# ML estimates for real and hypothetical materials (not simulated directly)

[ML-r2SCAN+rVV10] Au(111)/ML antimonene junction: unrelaxed W_sep = 0.95 J m⁻²
[ML-r2SCAN+rVV10] monolayer h-BN on CoSi2(110): unrelaxed W_sep = 0.32 J m⁻²